# Learned estimates of DFT results for materials that may not exist

Task: estimate the ML-r2SCAN with HSE06 band edges result for antimony on the carbon site (Sb$_\text{C}$) in AlC$_{2}$P (space group P$\bar{4}$m2, no. 115) (at the defect's most favorable μ limit) (remark: further charges may be stable).
Answer: defect formation enthalpy with the Fermi energy at midgap 4.20 eV